Estimates, from a fitted model

Table. ML-estimated band gap [eV].
CoTa1.61Nb0.39O6 | 2.90
LiMgBO3 | 7.11
RbCe2Br7 | 3.54
KZnAgS2 | 2.79
GaP0.39Sb0.61 (No. 216) | 1.16
CuCdC | 1.27
RbCaGeO3F | 5.78
P2Si3S3 | 2.33
Ba2Sr2As2O | 1.21
K2AgYCl6 | 4.83
Pmn21 AgCd2GaSe4 | 1.48
K4EuI6 | 3.19
Bi2FeO4 | 1.64
RbTi(IS2)2 | 1.45
GaGe3NaS8 | 3.12
Sb2PtS6 | 1.17
Hg3Bi2(SeCl4)2 | 3.09
Ga3Ag3GeO8 | 2.67
In8.6Bi17.4S38 | 1.32
NaBiSe1.5S0.5 | 0.71
Al1.94Ga0.06O3 | 8.43
Ho2TiZn2WO10 | 3.21
Sn2SbS2Cl3 | 2.00
Cr2Ge3Se9 | 0.98